These calculated values have been blurred a little, so none is exact

approximate HSE06 run on monoclinic HfO2 (P21/c), one H atom in an interstitial position with one Sr atom in place of a host Hf atom as its nearest neighbour finished: transition level above valence band (-1/-3) = 4.49 eV